CuZn0.98Ga0.02SiO4 is characterized by a room-temperature ML-estimated refractive index of 1.86.